Output of a DFT surrogate for possibly hypothetical materials.

ML-HSE06 gives Br₂O₃Tl₄ [Fmm2, no. 42] a predicted band gap of 1.88 eV. ML-r2SCAN+rVV10 predicts that the LaGaO₃(100)/Al₃Sc(111) interface (remark: this method failed a lab check) has a work of separation of 1.69 J/m². ML-BEEF-vdW, on RPBE's structures predicts that a (001) slab of Cs₅PtRbTe₂ [Pnma, no. 62] has an adsorption energy of H by BEEF-vdW of -0.12 eV. ML-HSE06 predicts that a (112) slab of F₄K₂MoO₂ [Cm, no. 8] (from the bulk band edges) has an ionization potential of 8.66 eV. ML-r2SCAN+rVV10 with HSE06 band edges predicts that a Se vacancy in Al₂Rb₂S₃Se [C2, no. 5] (in the growth limit that most favours this defect) (remark: further charges may be stable) has a formation energy with Fermi level in mid gap of 1.21 eV. ML-r2SCAN+rVV10 gives InNH glass (atomic ratio In:N:H = 66:3:31, ρ = 2.388 g/cm³) (remark: a learned potential made the glass) a Young's modulus of 70 GPa. ML-r2SCAN+rVV10 with HSE06 band edges predicts that the RuAs₂(010) [Pnnm]/CdP₂(110) [Pna2₁] interface, lattice match 3 has a valence offset (film less substrate) of -0.07 eV. ML-r2SCAN with HSE06 band edges predicts that the Pd₂B/Si(100) interface, with interfacial Li (remark: this method failed a lab check) has an electron barrier of 0.51 eV. an ML model of a dielectric-dependent hybrid with spin–orbit coupling predicts that the Sr₀.₅Pb₀.₅HfO₃–AgNbO₃ heterointerface, pseudomorphic on BaZr₀.₇₅Ti₀.₂₅O₃(001) (remark: this method failed a lab check) has an electron barrier from the first layer into the second of -2.00 eV. ML-HSE06 gives Na4BaOF4 [P42/m] a predicted band gap of 3.96 eV. ML-r2SCAN+rVV10 with HSE06 band edges predicts that the Zr₃GeO₈(101) [I4̄2m]/Sr₂Sn(001) [Pnma] interface has a valence offset (film less substrate) of -4.54 eV. ML-HSE06 gives Be₇IrO₁₁Zn₂ [Pnma, no. 62] (remark: without LO-TO splitting) a highest zone-center phonon of 954 cm-1. ML-PBEsol gives a (213̄0) slab of CuGe₄Y [P6̄m2, no. 187] a surface energy of 0.85 J/m2. ML-HSE06 gives CHfO₂Sc₂ [P3m1, no. 156] a predicted band gap of 0.00 eV. ML-r2SCAN predicts that a (101̄) slab of MoNb₁₂O₃₃ [C2, no. 5] has a surface energy of 0.94 J/m2. ML-r2SCAN predicts that a (001) slab of Cr₇MgMn₄Rh₅Ti₅ [P4/mmm, no. 123] has a work function of 3.29 eV. ML-r2SCAN with HSE06's shift gives amorphous Ti72Zr28 oxynitride with 50% N (remark: a learned potential made the glass; this method failed a lab check) a predicted Tauc gap of 2.91 eV. ML-r2SCAN+rVV10 gives GaScS glass (atomic ratio Ga:Sc:S = 31:18:51) (remark: a learned potential made the glass) a formation energy of -1.16 eV/atom. ML-HSE06 with spin–orbit coupling predicts that the InAs–In₀.₆₂₅Al₀.₃₇₅As heterointerface, pseudomorphic on GaSb(110) (remark: this method failed a lab check) has a hole barrier from the first layer into the second of 0.08 eV. ML-r2SCAN+rVV10 predicts that C₁₄H₁₉LiO₄ [P2₁, no. 4] has a formation energy of -0.33 eV/atom. ML-r2SCAN predicts that a (110) slab of CoTiZn [P4mm, no. 99] has a work function of 4.46 eV. ML-r2SCAN gives Pb₃Sn₃Y₁₀ [P6̄2m, no. 189] a plasma frequency of 1.47 eV. ML-PBEsol predicts that Cu₂Nb₃Ti₂ [I4/mmm, no. 139] has a shear modulus of 42.4 GPa. ML-r2SCAN predicts that a (100) slab of IrS₂ScSe [Pnma, no. 62] has an ionization potential of 5.36 eV.